Estimated by a model fitted to DFT

{"compound": "alpha-quartz SiO2", "space_group": "P3_221", "system": "B replacing Si adjacent to interstitial Cu (B_Si–Cu_i)", "method": "ML-DFT-HSE06", "association energy for B_Si× + Cu_i• ⇌ (B_Si–Cu_i)• (positive means attraction) [eV]": 2.52}
{"compound": "AlN", "system": "As replacing N adjacent to Be replacing Al (As_N–Be_Al)", "method": "estimated DFT-HSE06", "association energy for As_N••• + Be_Al× ⇌ (As_N–Be_Al)••• (positive means attraction) [eV]": 2.83}
{"compound": "anatase (TiO2)", "system": "Mg replacing Ti adjacent to Nb replacing Ti (Mg_Ti–Nb_Ti)", "method": "surrogate DFT-HSE06", "association energy for Mg_Ti′′ + Nb_Ti• ⇌ (Mg_Ti–Nb_Ti)′ (positive means attraction) [eV]": 0.2}
{"compound": "diamond cubic Si", "space_group": "Fd-3m", "system": "Sb on Si's site next to Zn on Si's site", "method": "ML-estimated DFT-HSE06", "association energy for neutral defects (positive means attraction) [eV]": 1.69}
{"compound": "α-Al2O3", "system": "Ga replacing O adjacent to interstitial Ni (Ga_O–Ni_i)", "method": "estimated DFT-HSE06", "association energy for Ga_O••• + Ni_i•• ⇌ (Ga_O–Ni_i)••••• (positive means attraction) [eV]": -1.27}
{"compound": "rhombohedral LaAlO3", "space_group": "R-3c", "system": "C on Al's site next to Mg on Al's site", "method": "ML-estimated DFT-HSE06", "association energy for C_Al• + Mg_Al′ ⇌ (C_Al–Mg_Al)× (positive means attraction) [eV]": 0.39}
{"compound": "ZnO", "system": "Cl replacing O adjacent to La replacing Zn (Cl_O–La_Zn)", "method": "ML-DFT-HSE06", "association energy for Cl_O• + La_Zn• ⇌ (Cl_O–La_Zn)•• (positive means attraction) [eV]": -0.58}
{"compound": "C", "space_group": "Fd-3m", "system": "Te on C's site next to interstitial vanadium (V, which isn't a vacancy)", "method": "surrogate DFT-HSE06", "association energy for Te_C•• + vanadium_i• ⇌ (Te_C–vanadium_i)••• (positive means attraction) [eV]": -0.93}
{"compound": "wurtzite BeO", "space_group": "P63mc", "system": "K on Be's site next to S on O's site", "method": "ML-DFT-HSE06", "association energy for K_Be• + S_O• ⇌ (K_Be–S_O)•• (positive means attraction) [eV]": 2.78}
{"compound": "GaN", "system": "interstitial Mn adjacent to interstitial N (Mn_i–N_i)", "method": "estimated DFT-HSE06", "association energy for neutral defects (positive means attraction) [eV]": 1.76}
{"compound": "monoclinic HfO2", "space_group": "P2_1/c", "system": "Fe replacing Hf adjacent to an O monovacancy (Fe_Hf–V_O)", "method": "ML-estimated DFT-HSE06", "association energy for Fe_Hf′′ + V_O•• ⇌ (Fe_Hf–V_O)× (positive means attraction) [eV]": 1.95}
{"compound": "4H-SiC", "space_group": "P6_3mc", "system": "F replacing C adjacent to F replacing C (F_C–F_C)", "method": "surrogate DFT-HSE06", "association energy for E_F at the CBM (positive means attraction) [eV]": 2.15}
{"compound": "monoclinic ZrO2", "system": "Cd replacing Zr adjacent to Mg replacing Zr (Cd_Zr–Mg_Zr)", "method": "surrogate DFT-HSE06", "association energy for Cd_Zr× + Mg_Zr× ⇌ (Cd_Zr–Mg_Zr)× (positive means attraction) [eV]": 0.96}
{"compound": "Ge", "system": "substitutional Al adjacent to interstitial Cr (Al_Ge–Cr_i)", "method": "estimated DFT-HSE06", "association energy for Al_Ge′ + Cr_i• ⇌ (Al_Ge–Cr_i)× (positive means attraction) [eV]": 0.58}
{"compound": "HfSiO4", "space_group": "I4_1/amd", "system": "P replacing Si adjacent to interstitial Cu (P_Si–Cu_i)", "method": "ML-predicted DFT-HSE06", "association energy for P_Si• + Cu_i•• ⇌ (P_Si–Cu_i)••• (positive means attraction) [eV]": -0.75}
{"compound": "monoclinic Ga2O3", "system": "Ca replacing Ga adjacent to interstitial N (Ca_Ga–N_i)", "method": "ML-DFT-HSE06", "association energy for E_F at midgap (positive means attraction) [eV]": 0.75}